Machine-learning estimates for possibly hypothetical materials (not simulated directly)

According to ML-r2SCAN with HSE06's shift, amorphous Ti31Ta29Hf24Nb16 oxide (remark: a learned potential made the glass; this method failed a lab check) has an estimated band gap energy by the Tauc method of 4.27 eV. According to ML-r²SCAN, Al3NiPt2TaZr2 [No. 38] has an estimated band-gap energy of 0.00 eV. According to ML-r2SCAN with HSE06 band edges, interstitial V in VGe(PO4)2 [C2/m] (in the growth that favours it most) (remark: further charges may be stable) has a defect formation energy at mid-gap of 3.59 eV. According to ML-r2SCAN with HSE06 band edges, a gallium-on-germanium substitution (GaGe) in antifluorite dicalcium germanide (remark: further charges may be stable) has a (0/−) thermodynamic transition level above the valence band edge of 0.52 eV. According to ML-r²SCAN, Li2O11Ta4 [No. 167] (remark: without LO-TO splitting) has an ω_max(Γ) of 922 cm^-1. According to ML-r²SCAN, a beryllium-on-aluminum substitution (BeAl) in aluminum(III) oxide (Al2O3) [No. 167] (remark: further charges may be stable) has a (0/−) thermodynamic transition level above the valence band edge of 1.77 eV. According to ML-r²SCAN, Mg4O20Pt5Zn6 [No. 2] has a static dielectric constant of 10.6. At the ML-r²SCAN level, V on SiGe(110) shows an interfacial energy of 0.22 J m-2. According to ML-r²SCAN, Ba5Zn3 [No. 123] has a shear modulus G of 11.0 GPa. At the ML-RPBE level, the (102) surface of Be5Ni3 [P4/mmm] shows an energy of adsorption of CO (GGA-RPBE) of -1.41 eV. At the ML-r2SCAN+rVV10 level, the (101) surface of SnGeS3 [Pnma] (from the bulk band edges) shows a VBM depth below vacuum of 5.17 eV. At the ML-r2SCAN+U level, CaMg14O16V [No. 123] shows a shear modulus G of 127 GPa. According to ML-r²SCAN, GeO5PbSr [No. 2] (remark: without LO-TO splitting) has an ω_max(Γ) of 779 cm^-1. At the ML-r²SCAN level, the β-Ga2O3(001)–LaRh2 interface shows an interfacial energy of -1.28 J m-2. At the ML-r2SCAN+rVV10 level, rhombohedral RbHoSe2(10-14) covered by β-Co(111), fit 2 (remark: this method failed a lab check) shows a work of separation (WoS) of 1.11 J m-2. According to ML-r2SCAN+rVV10, In15S12ScY2 [No. 194] has an intraband plasma frequency of 1.45 eV.